A fitted model's guesses for known or invented materials (not calculations).

| Compound | Symmetry | Method | Electron Fröhlich coupling constant |
|---|---|---|---|
| Cu1 In1 Mg1 Te3 | No. 20 | ML-r2SCAN | 0.201 |
| ordered Hg0.5Zn0.5S | No. 31 | ML-r2SCAN+rVV10 and r2SCAN | 0.51 |